{"compound": "amorphous As40Se34Te26", "method": "an ML model of a learned potential", "density [g/cm³]": 4.74}
{"compound": "Mg8MnZn7S16", "space_group": "Pna21", "method": "ML-GW (G0W0 from r2SCAN)", "estimated band gap [eV]": 4.10}
{"compound": "FeCl3", "space_group": "P312", "method": "ML-r2SCAN+U+rVV10 and HSE06", "electronic permittivity": 4.03}
{"compound": "La2ZnGa2", "space_group": "R-3", "method": "ML-r²SCAN", "shear modulus [GPa]": 30.0}
{"compound": "C3H6KO7P", "space_group": "P212121", "system": "(001) surface", "method": "ML-r²SCAN", "ionization potential [eV]": 6.44}
{"compound": "interface of Zn0.4375Mg0.5625S with GaAs0.1875Sb0.8125, (110) orientation, at the in-plane lattice constant of InP", "method": "ML-HSE06 + SOC", "remark": "this method failed a lab check", "electron barrier from the first layer into the second [eV]": 0.04}
{"compound": "Ca2N/ML BiOI", "method": "ML-r2SCAN+rVV10", "unrelaxed work of separation [J/m²]": 1.36}
{"compound": "MnFe6Co (0001) surface", "space_group": "R-3m", "method": "ML-r²SCAN", "work function [eV]": 3.88}
{"compound": "Zr2Ni on GaN(0001)", "method": "ML-r²SCAN", "interface energy [J/m²]": -1.89}
{"compound": "amorphous W73Se27 oxide", "method": "ML-r2SCAN+rVV10", "remark": "a learned potential made the glass", "Young's modulus [GPa]": 37.6}
{"compound": "β-Al0.75Ga1.25O3/β-Al0.75In0.25GaO3 on β-Ga2O3(010)", "method": "an ML model of a dielectric-dependent hybrid + SOC", "remark": "this method failed a lab check", "electron barrier from the first layer into the second [eV]": -0.26}
{"compound": "AlInN2(100) [wurtzite (11-20)]/InAs(110) junction", "method": "ML-r2SCAN+rVV10 with HSE06 band edges", "valence offset (film less substrate) [eV]": -1.17}